Machine-learning estimates, not calculations

- 2H-WSe2 (P63/mmc), Ba_W-Zn_W pair: surrogate HSE06 fixed-charge binding energy for Ba_W(+1) + Zn_W(0) → Ba_W–Zn_W(+1) 1.68 eV
- polar orthorhombic HfO2, nearest-neighbor pair of an extra, interstitial Cu atom and Mg replacing a Hf atom: ML-predicted HSE06 binding energy evaluated at the host's own trapped hole's level 0.19 eV